Estimates for ideal, clean interfaces

With surrogate r2SCAN+rVV10, we obtain for I4$_1$/a HfGeO$_4$(112)/I$\bar{4}$2d AgAlTe$_2$(101) a work of separation per unit area of 0.91 J/m².
With surrogate r2SCAN+rVV10, we obtain for Fm$\bar{3}$m Li$_2$O(111)/I4/mmm Na$_2$HgO$_2$(110) a work of separation per unit area of 0.45 J/m².
With surrogate r2SCAN+rVV10, we obtain for Im$\bar{3}$m Ir$_3$Ge$_7$(110)/P6$_3$/mmc Sr(0001) a work of separation per unit area of 2.26 J/m².
Calculations on P21/c Ba3As14(010) on Pm-3m TlBr(110) with surrogate r2SCAN+rVV10 yield a work of separation per unit area of 0.37 J/m².